# ML estimates for possibly hypothetical materials (not simulated directly)

[ML-r2SCAN] crystalline Nb3Ir on top of amorphous HfO2, interfacial oxygen 2 nm⁻² (remark: a learned potential made the glass): unrelaxed work of adhesion = 3.58 J/m²
[ML-r2SCAN] TiV on amorphous HfO2 with 2 O/nm² between them (remark: a learned potential made the glass): unrelaxed work of adhesion = 3.91 J/m²
[ML-r2SCAN] NiHf on top of amorphous Al2O3 (remark: a learned potential made the glass): unrelaxed work of adhesion = 3.05 J/m²
[ML-r2SCAN] Bi3Y on amorphous ZrO2 (remark: a learned potential made the glass): unrelaxed work of adhesion = 1.43 J/m²